# Output of a DFT surrogate

Compound & Symmetry & Theory & Reflectivity at the dip [%] \\
\hline
Zr₅₁Al₃Cr₇ & P6₃mc, hexagonal & ML-r²SCAN & 54 \\
Ta₅Mn & C2/m, monoclinic & ML-r²SCAN & 53 \\
Rh6InGa5 & Cmmm & ML-r²SCAN & 43 \\
Fe₃Pd₂Au & C2/m, monoclinic & ML-r²SCAN & 53 \\
Nb₃ScRu₄ & P4/mmm, tetragonal & ML-r²SCAN & 53 \\
YbTh₄Al₃Au & P2₁/c, monoclinic & ML-r²SCAN & 60 \\
ErSi & Cmcm, orthorhombic & ML-r²SCAN & 39 \\
Ta₄Ru₅Ga & P4/mmm, tetragonal & ML-r²SCAN & 48 \\
LaScPd₂Ga₂ & P3̄m1, trigonal & ML-r²SCAN & 40 \\
Th₆Mg₂₃Sb & Fm3̄m, cubic & ML-r²SCAN & 64 \\
Ca₂NiW₃Al₄ & P4̄m2, tetragonal & ML-r²SCAN & 52 \\
YMgAgMn₂ & I4̄m2, tetragonal & ML-r²SCAN & 44 \\
PdRhSi₂ & Cm, monoclinic & ML-r²SCAN & 44 \\
Sc₂Al₂Sn & P4/mbm, tetragonal & ML-r²SCAN & 50 \\
Pd₃As₄P₂ & Pca2₁, orthorhombic & ML-r²SCAN & 50 \\
BaZnNb & Pnma, orthorhombic & ML-r²SCAN & 47 \\
In8Ga & I4/mmm & ML-r²SCAN & 81 \\
Sr3La2NdFe6 & P1 & ML-r²SCAN & 48 \\
LaPd₆Ga₆ & Immm, orthorhombic & ML-r²SCAN & 51 \\
HfOsGe & P6̄2m, hexagonal & ML-r²SCAN & 42 \\
LaNiGa₂Al₄ & P4/mmm, tetragonal & ML-r²SCAN & 50 \\
Ti₃Ni₂Au & P4/mmm, tetragonal & ML-r²SCAN & 42 \\
MgTc₃Rh₂ & P4/mmm, tetragonal & ML-r²SCAN & 62 \\
YBa₂Au₄In & R3̄m, rhombohedral & ML-r²SCAN & 35 \\